Estimated by a model fitted to DFT

According to ML-predicted HSE06, one Y atom in place of a host Ti atom next to S on the O sublattice in anatase TiO2 (remark: shallow levels aren't counted) has a transition level above valence band (+3/+1) of 2.13 eV.
At the ML-estimated HSE06 level, interstitial C next to interstitial Co in cubic diamond (C) shows a binding energy with the Fermi level at mid-gap of 2.51 eV.
At the estimated HSE06 level, the C-on-Si substitution as a nearest neighbour of Br on the N sublattice in beta-Si3N4 shows a binding energy when E_F lies at mid-gap of 2.5 eV.
According to surrogate r2SCAN, S atom at an interstitial site [0] in polar orthorhombic HfO2 has a kinetic barrier to long-range diffusion of 0.92 eV.
According to estimated HSE06, a complex of C substituting for N and Cd at a B site in hexagonal BN (remark: shallow levels aren't counted) has a thermodynamic -1/-2 level above the valence band of 4.1 eV.
At the ML-estimated HSE06 level, the first-neighbour pair formed by the S_O substitutional defect and interstitial C in c-In2O3 (remark: shallow levels aren't counted) shows a +4/+2 level, VBM-referenced of 1.75 eV.
At the surrogate HSE06 level, P at a site normally held by O directly beside Ga substituting for O in ceria (CeO2) (Fm-3m) (remark: shallow levels aren't counted) shows a (+4/+2) level measured from the valence band maximum of 1.95 eV.
At the ML-estimated HSE06 level, Nb on Ga's site next to Nb on Ga's site in zinc-blende GaAs shows a complex binding energy for total charge 0 of 0.34 eV.
According to estimated r2SCAN, the +1 state of diffusing B interstitials in BeO (P63mc) (wurtzite) has a migration enthalpy of 1.17 eV.
According to ML-predicted HSE06, a complex of calcium on the tungsten site and a chromium atom at an interstitial site in 2H-WS2 (P63/mmc) has a binding energy (positive if they attract) (Fermi level at the valence band's top) of 1.5 eV.
According to ML-predicted r2SCAN, Ga_O bound to a nearest-neighbour O vacancy in the +1 charge state in Y3Al5O12 (Ia-3d) (garnet) has a migration barrier of 2.58 eV.
At the surrogate HSE06 level, the Sc_Sn-Te_O complex in rutile SnO2 (remark: shallow levels aren't counted) shows a E(+5/+3) − E_VBM of 1.06 eV.
At the ML-predicted HSE06 level, the Mg_Zr-V_Zr complex in baddeleyite (ZrO2) (remark: shallow levels aren't counted) shows a -2/-4 level relative to the VBM of 2.23 eV.
According to ML-predicted HSE06, a carbon interstitial beside arsenic substituting for germanium in SiGe, ordered as zinc blende (the real alloy is random) (remark: shallow levels aren't counted) has a +1/0 thermodynamic level (from VBM) of 0.5 eV.
According to ML-estimated HSE06, F on O's site next to Na on Y's site in cubic Y2O3 (Ia-3) has a stabilization energy of the pair in F_O(+1) + Na_Y(-2) → F_O–Na_Y(-1) of 1.01 eV.
According to ML-HSE06, an extra, interstitial N atom beside substitutional N on the O sublattice in hexagonal La2O3 (P-3m1) (remark: shallow levels aren't counted) has a position of the 0/-2 level above the VBM of 3.12 eV.
According to ML-HSE06, Si on Al's site next to Si on Al's site in θ-Al2O3 (C2/m) has a binding energy with the Fermi level at the conduction band's bottom of 0.24 eV.
At the ML-HSE06 level, Cd on Hf's site next to a vacancy of Hf in HfZrO4 (Pc) (an ordered alloy) shows a neutral binding energy of 1.25 eV.
At the estimated HSE06 level, an interstitial N atom and the Ta_Mo substitutional defect on neighbouring sites in molybdenite (MoS2) (P63/mmc) (remark: shallow levels aren't counted) shows a 0/-1 ionization level above the VBM of 1.15 eV.
According to surrogate HSE06, an extra, interstitial Mn atom beside substitutional Ge on the Si sublattice in diamond cubic Si (Fd-3m) (remark: shallow levels aren't counted) has a transition level above valence band (+1/0) of 1 eV.
At the surrogate HSE06 level, the Br_Si-P_Si complex in β-SiC shows a reaction energy gain for Br_Si(0) + P_Si(+1) + e⁻ → Br_Si–P_Si(0) of 0.53 eV.
According to ML-HSE06, Ga on Zn's site next to interstitial Cu in wurtzite ZnO (P63mc) has a binding energy (positive if they attract) (Ga_Zn(+1) + Cu_i(+2) → Ga_Zn–Cu_i(+3)) of -1.12 eV.
At the ML-predicted HSE06 level, strontium at an aluminum site beside carbon in place of one nitrogen atom in wurtzite AlN (P63mc) shows a binding energy (attraction positive) for C_N(+3) + Sr_Al(+1) → C_N–Sr_Al(+4) of 3.62 eV.
At the ML-estimated HSE06 level, interstitial chromium beside a potassium atom occupying a gallium site in wurtzite GaN (P63mc) (remark: shallow levels aren't counted) shows a transition level above valence band (+2/+1) of 0.45 eV.
At the ML-estimated r2SCAN level, Mo atom at an interstitial site, q = +3 in quartz-type GeO2 shows an energy barrier for diffusion (excluding formation) of 1.2 eV.
According to ML-estimated HSE06, a single F atom replacing O next to the Zr-on-Ga substitution in β-Ga2O3 has a fixed-charge binding energy (q = +2) of -0.62 eV.
At the surrogate r2SCAN level, migration of interstitial S in ZrSiO4 (I41/amd) (zircon-type, charge -2) shows a diffusion barrier of 0.37 eV.
At the estimated HSE06 level, migration of interstitial Lu in ZnS (F-43m) (zinc-blende, charge +3) shows a migration enthalpy of 1.37 eV.
According to ML-estimated HSE06, Fe migration by the interstitial mechanism in Si2N2O (Cmc21) (orthorhombic, charge +1) has a rate-limiting migration barrier of 0.45 eV.
According to ML-predicted HSE06, P on Cu's site next to Y on Cu's site in cuprite Cu2O has a Fermi-level-dependent binding energy at the conduction band's bottom of -0.71 eV.
At the ML-predicted HSE06 level, the Cu_i defect in the first coordination shell of a vacant Ge site in diamond-cubic Ge (Fd-3m) (remark: shallow levels aren't counted) shows a 0/-1 charge-state transition energy above the VBM of 0.16 eV.
According to estimated r2SCAN, Zr_i in the 0 charge state in zinc-blende InP has a diffusion barrier of 1.39 eV.